Estimates for ideal, clean interfaces

## In(101)/LaScO₃(001) interface
ML-predicted r²SCAN+rVV10 results
remark: this method failed a lab check: a work of adhesion's change between two substrates
ideal work of separation: 0.8 J/m^2

## BaZrO₃(100) [Pm3̄m] covered by Ti₄O₅(001) [I4/m]
ML-predicted r²SCAN+rVV10 results
remark: this method failed a lab check: work of separation
ideal work of separation: 2.6 J/m^2

## Ce(111)/V-terminated V₃Si(001) interface
ML-predicted r²SCAN+rVV10 results
remark: this method has passed no lab check, and failed one on pairs that react
ideal work of separation: 3.2 J/m^2

## TiSe(101̄0) [P6₃/mmc] covered by NbRu(101) [P4/mmm]
ML-predicted r²SCAN+rVV10 results
ideal work of separation: 2.5 J/m^2

## BaS₃(001) [P4̄2₁m] covered by Mn₅Ge₃(101̄0) [P6₃/mcm]
ML-predicted r²SCAN+rVV10 results
remark: this method failed a lab check: work of separation
ideal work of separation: 1.5 J/m^2

## CaSO₄(100) [Cmcm] covered by AuZn(110) [Pm3̄m]
ML-predicted r²SCAN+rVV10 results
remark: this method failed a lab check: work of separation
ideal work of separation: 0.4 J/m^2

## Cu₂CdSnTe₄(001) [I4̄2m] covered by CoAl(100) [Pm3̄m]
ML-predicted r²SCAN+rVV10 results
remark: this method failed a lab check: work of separation
ideal work of separation: 3 J/m^2

## HfB₂(0001) [P6/mmm] covered by HfSi(110) [Pnma]
ML-predicted r²SCAN+rVV10 results
ideal work of separation: 4.1 J/m^2

## R-3 La4Ti3O12(10-14) on I-4 ZnAl2Se4(100)
ML-predicted r²SCAN+rVV10 results
ideal work of separation: 0.5 J/m^2

## Ag₃Sn(100) [Pmmn] covered by PtIn₂(111) [Fm3̄m]
ML-predicted r²SCAN+rVV10 results
ideal work of separation: 1.4 J/m^2

## CdTe(110) [F4̄3m] covered by TiGe₂(111) [Fddd]
ML-predicted r²SCAN+rVV10 results
remark: this method failed a lab check: work of separation
ideal work of separation: 0.5 J/m^2

## DyH₂(110) [Fm3̄m] covered by ThNi₂(101̄1) [P6/mmm]
ML-predicted r²SCAN+rVV10 results
ideal work of separation: 2 J/m^2

## I4/mmm MoSi2(001) on Fm-3m Pt(100)
ML-predicted r²SCAN+rVV10 results
ideal work of separation: 5.3 J/m^2

## Fm-3m Ag(110) on Cmce CoGe2(110)
ML-predicted r²SCAN+rVV10 results
ideal work of separation: 2.1 J/m^2

## Nd₂O₂Se(0001) [P3̄m1] covered by PtS(101) [P4₂/mmc]
ML-predicted r²SCAN+rVV10 results
ideal work of separation: 1 J/m^2

## P21/m Ir4Si5(001) on F-43m AgI(111)B
ML-predicted r²SCAN+rVV10 results
remark: this method failed a lab check: work of separation
ideal work of separation: 1.1 J/m^2

## ZrRu(100) [Pm3̄m] covered by TbZn(110) [Pm3̄m]
ML-predicted r²SCAN+rVV10 results
ideal work of separation: 3.7 J/m^2

## ZnS(111)B [F4̄3m] covered by CdBr₂(0001) [P6₃mc]
ML-predicted r²SCAN+rVV10 results
ideal work of separation: 0.2 J/m^2

## Sc(0001)/Zr-terminated SrZrO₃(101) interface
ML-predicted r²SCAN+rVV10 results
remark: this method failed a lab check: a work of adhesion's change between two substrates
ideal work of separation: 2 J/m^2

## K₃P(101̄0) [P6₃/mmc] covered by YB₂(101̄0) [P6/mmm]
ML-predicted r²SCAN+rVV10 results
remark: this method failed a lab check: work of separation
ideal work of separation: 1 J/m^2

## CuRhO₂(011̄2) [R3̄m] covered by SiC(110) [F4̄3m]
ML-predicted r²SCAN+rVV10 results
ideal work of separation: 3.3 J/m^2

## W(110) [Im3̄m] covered by Cr(100) [Im3̄m]
ML-predicted r²SCAN+rVV10 results
ideal work of separation: 4 J/m^2

## PtSi(101) [Pnma] covered by LaGa₂(0001) [P6/mmm]
ML-predicted r²SCAN+rVV10 results
ideal work of separation: 3 J/m^2

## Cr(110)/Si-terminated Ti₃SiC₂(0001) interface
ML-predicted r²SCAN+rVV10 results
remark: this method has passed no lab check, and failed one on pairs that react
ideal work of separation: 4.5 J/m^2

## CuAu(101) on W5Si3(101) (W5Si3 structure)
ML-predicted r²SCAN+rVV10 results
remark: this method has passed no lab check, and failed one on pairs that react
ideal work of separation: 3.2 J/m^2

## RbTmS₂(101̄4) [R3̄m] covered by W(111) [Im3̄m]
ML-predicted r²SCAN+rVV10 results
remark: this method failed a lab check: work of separation
ideal work of separation: 1.7 J/m^2

## Ba₂SnO₄(001) [I4/mmm] covered by CuTe(001) [Pmmn]
ML-predicted r²SCAN+rVV10 results
remark: this method failed a lab check: work of separation
ideal work of separation: 0.4 J/m^2

## CaS(100) [Fm3̄m] covered by BaSiO₃(001) [P2₁2₁2₁]
ML-predicted r²SCAN+rVV10 results
ideal work of separation: 0.6 J/m^2

## Ti(0001) on KMgF3(110) (cubic perovskite structure)
ML-predicted r²SCAN+rVV10 results
remark: this method failed a lab check: a work of adhesion's change between two substrates
ideal work of separation: 1 J/m^2

## MgPd(100) [Pm3̄m] covered by Mo(100) [Im3̄m]
ML-predicted r²SCAN+rVV10 results
ideal work of separation: 4.6 J/m^2

## AgInS₂(110) [I4̄2d] covered by MnPt(110) [P4/mmm]
ML-predicted r²SCAN+rVV10 results
remark: this method failed a lab check: work of separation
ideal work of separation: 1.7 J/m^2

## Nb(110)/BaSO₄(100) interface
ML-predicted r²SCAN+rVV10 results
remark: this method failed a lab check: a work of adhesion's change between two substrates
ideal work of separation: 0.9 J/m^2